Output of a DFT surrogate for known or invented materials.

BaBr$_{2}$Cd$_{2}$O$_{2}$ in P4/mbm, tetragonal, at 300 K; ML-DFT (r2SCAN); isotopically pure lattice thermal conductivity: 1.5 W/(m K)
caesium manganese chloride in P1, triclinic, at 300 K; ML-r²SCAN+U+rVV10; isotopically pure lattice thermal conductivity: 0.6 W/(m K)
Ga4Si3Ag10Mo2O23 in P-1, temperature: 300; ML-DFT (r2SCAN); mean lattice thermal conductivity with one isotope of each element at 300 K by the Boltzmann equation in r2SCAN: 0.7 W/(m K)
In$_{9}$P$_{2}$Sb$_{7}$Sn$_{24}$ in I2$_{1}$2$_{1}$2$_{1}$, orthorhombic; ML-DFT (r2SCAN); mean lattice thermal conductivity with one isotope of each element at 300 K by the Boltzmann equation in r2SCAN: 2.5 W/(m K)
Ag4SO4 in I-42m, temperature: 300; ML-DFT (r2SCAN); mean lattice thermal conductivity with one isotope of each element at 300 K by the Boltzmann equation in r2SCAN: 0.7 W/(m K)
MgP$_{2}$ in C2/c, monoclinic; ML-r²SCAN+rVV10; mean lattice thermal conductivity with one isotope of each element at 300 K by the Boltzmann equation in r2SCAN: 12 W/(m K)
Cr2(CO4)I in P21/c, at 300 K; ML-r²SCAN+U; isotopically pure lattice thermal conductivity: 4 W/(m K)
K$_{2}$La$_{2}$S$_{6}$U in C2/m, monoclinic, at 300 K; ML-r²SCAN+rVV10; isotopically pure lattice thermal conductivity: 2.2 W/(m K)
Ca$_{2}$HgTe$_{3}$ in Cmc2$_{1}$, orthorhombic, temperature: 300; ML-DFT (r2SCAN); mean lattice thermal conductivity with one isotope of each element at 300 K by the Boltzmann equation in r2SCAN: 0.6 W/(m K)
Ba$_{6}$GeO$_{26}$Sn$_{6}$Ti$_{3}$ in P2$_{1}$/c, monoclinic, at 300 K; ML-DFT (r2SCAN); isotopically pure lattice thermal conductivity: 4 W/(m K)
BiMg$_{2}$Rb$_{2}$Sb in P4mm, tetragonal, at 300 K; ML-DFT (r2SCAN); isotopically pure lattice thermal conductivity: 2.1 W/(m K)
Na$_{8}$O$_{10}$ReV in P-1, triclinic, at 300 K; ML-DFT (r2SCAN); isotopically pure lattice thermal conductivity: 1.8 W/(m K)